Learned estimates of DFT results for materials that may not exist.

Q: What does ML-r²SCAN+rVV10 give for a rhombohedral NiS (11-20)/cubic CdS (111)A stack (remark: this method failed a lab check)?
A: The work of separation (WoS) is 0.74 J m-2.

Q: What does ML-r²SCAN give for the (110) orthorhombic zinc cerium phosphide ZnCeP2 surface [No. 33]?
A: The ionization potential is 4.49 eV.

Task: estimate the ML-r²SCAN result for a Ni3Hf/a-SiO2 gate stack (remark: a learned potential made the glass; this method failed a lab check).
Answer: effective workfunction Φ_eff 4.13 eV

Task: estimate the ML-r²SCAN result for orthorhombic SrPd2Sn5 intermetallic [No. 71].
Answer: predicted band gap 0.00 eV

Task: estimate the ML-r²SCAN result for orthorhombic lanthanum rhodium silicide La3RhSi3 [No. 62].
Answer: G-modulus 33.7 GPa

Task: estimate the ML-r²SCAN+rVV10 result for the (301) orthorhombic aluminum sulfide Al2S surface [No. 62].
Answer: surface energy γ 0.54 J m-2

Q: What does ML-r²SCAN+rVV10 give for C6H18N8O6S2 [P-1]?
A: The hole effective mass mh* is 9.1 m_0.

Q: What does ML-r²SCAN+rVV10 give for double-layer MgCl2(H2O)2 (remark: this method failed a lab check)?
A: The reversible work of separation per unit interface area is 0.414 J m-2.

Q: What does ML-r²SCAN give for triclinic Tl3Ag4WSe3F13 [No. 1]?
A: The high-frequency dielectric constant ε∞ is 3.89.

Q: What does ML-r²SCAN+rVV10 give for the (010) triclinic barium aluminum sulfide Ba2AlS4 surface [No. 2] (from the bulk band edges)?
A: The ionization potential is 4.64 eV.

Q: What does ML-r²SCAN with HSE06 band edges give for RuZn3 on AlGaN2(0001) (remark: this method failed a lab check)?
A: The φBn is 1.87 eV.

Q: What does ML-r²SCAN+rVV10 give for the Ni (111)–monolayer GaTe interface?
A: The energy per unit area to separate the interface into unrelaxed slabs is 1.14 J m-2.

Q: What does ML-r²SCAN give for ruthenium containing dissolved lithium at 550 kelvin?
A: The grain-boundary segregation free energy ΔG_seg is -0.51 eV.

Task: estimate the ML-r²SCAN+rVV10 result for the Mo (110)–MnP-structured NiGe (210) interface (remark: this method failed a lab check).
Answer: interfacial cleavage energy 3.52 J m-2

Task: estimate the ML-HSE06 on a learned potential's paths result for O vacancy (V(O)) diffusion in cubic dirhodium trioxide (Rh2O3) [No. 206] (ion charge: -2, path: the easiest).
Answer: migration barrier 1.69 eV

Task: estimate the ML-r²SCAN+rVV10 result for double-layer CuAlP2Se6 (remark: this method failed a lab check).
Answer: reversible work of separation per unit interface area 0.270 J m-2